compound & space group & theory & r2SCAN-calculated ε_inf \\
\hline
C6O3N6 & Pmmn & ML-r²SCAN & 2.9 \\
Ba2MnZnGe2S6 & C2/m & ML-r²SCAN & 6.0 \\